Pm-3m PdCu3(111) on Pm-3m NiAl(110); ML-r²SCAN+rVV10 (remark: this method failed a lab check); work of separation W_sep 3.43 J/m²